Al$_{6}$Cu$_{7}$Ni$_{8}$Au in P4$_{2}$/mmc, tetragonal was studied in ML-r²SCAN, where its lowest plasma frequency equals 4.4 eV.
Sr$_{4}$Au$_{2}$Sn in R$\bar{3}$m, rhombohedral was studied in ML-r²SCAN, where its lowest plasma frequency equals 2.2 eV.
Within ML-r²SCAN, Ca$_{3}$Ti$_{13}$ in Amm2, orthorhombic is found to have a lowest plasma frequency of 1.0 eV.
Mn$_{2}$MoTe$_{4}$ in C2/m, monoclinic was studied in ML-r²SCAN, where its lowest plasma frequency equals 1.3 eV.
Ru13Al2 in P-1 was studied in ML-r²SCAN, where its lowest plasma frequency equals 2.9 eV.
tetragonal PrAu8In4 in I4/mmm was studied in ML-r²SCAN, where its lowest plasma frequency equals 4.8 eV.
BaPdRhGa$_{3}$ in R3, rhombohedral was studied in ML-r²SCAN, where its lowest plasma frequency equals 2.4 eV.
Within ML-r²SCAN, Ru$_{2}$Nb$_{3}$Fe in R$\bar{3}$m, rhombohedral is found to have a lowest plasma frequency of 2.9 eV.
Within ML-r²SCAN, MnOs2C3 in P4/mmm is found to have a lowest plasma frequency of 3.2 eV.
Dy15Zn11Cd10Ru2 in Cmmm was studied in ML-r²SCAN, where its lowest plasma frequency equals 1.7 eV.
Within ML-r²SCAN, ZnCoP in Pnma, orthorhombic is found to have a lowest plasma frequency of 2.6 eV.
Within ML-r²SCAN, Mg$_{2}$NbSn$_{3}$ in Cmmm, orthorhombic is found to have a lowest plasma frequency of 3.0 eV.